Calculated results with some random noise added

crystal; symmetry; case; theory; remark; result
α-quartz SiO2; P3221; Al on Si's site next to C on O's site; approximate HSE06; Al_Si–C_O(+3) may not be converged; E_b (Al_Si⁺ + C_O²⁺ -> (Al_Si-C_O)³⁺, isolated defects minus complex) 5.65 eV
IGZO (InGaZnO4); P2/m; nearest-neighbor Li_Zn–F_i pair, compositionally ordered alloy; approximate HSE06; "Li_Zn–F_i can rearrange into a lower defect; F_i can rearrange into a lower defect"; E_b (Li_Zn⁻ + F_i⁰ -> (Li_Zn-F_i)⁻, isolated defects minus complex) 0.51 eV
β-silicon nitride; -; nearest-neighbor C_Si–C_Si pair; approximate HSE06; -; E_b (Fermi level in the middle of the gap, isolated defects minus complex) -0.16 eV
HZO (HfZrO4); Pc; nearest-neighbor La_Zr–Sc_Hf pair, compositionally ordered alloy; approximate HSE06; -; E_b (neutral defects, isolated defects minus complex) 1 eV
gallium(III) nitride (GaN); -; nearest-neighbor Vac_Ga–F_i pair; approximate HSE06; "v_Ga–F_i(-4) may not be converged; v_Ga–F_i can rearrange into a lower defect; F_i can rearrange into a lower defect"; E_b (Vac_Ga³⁻ + F_i⁻ -> (Vac_Ga-F_i)⁴⁻, isolated defects minus complex) 0 eV
monoclinic HfO2; P21/c; Al on Hf's site next to Mg on Hf's site; approximate HSE06; -; E_b (Fermi level at the conduction band minimum, isolated defects minus complex) -0.41 eV
cubic Sc2O3; Ia-3; N on O's site next to a vacancy of O; approximate HSE06; N_O–v_O(+6) may not be converged; E_b (N_O⁴⁺ + Vac_O²⁺ -> (N_O-Vac_O)⁶⁺, isolated defects minus complex) -1.85 eV
4H-SiC; P63mc; Be on Si's site next to Ga on Si's site; approximate HSE06; -; E_b (Be_Si⁻ + Ga_Si⁻ -> (Be_Si-Ga_Si)²⁻, isolated defects minus complex) -0.23 eV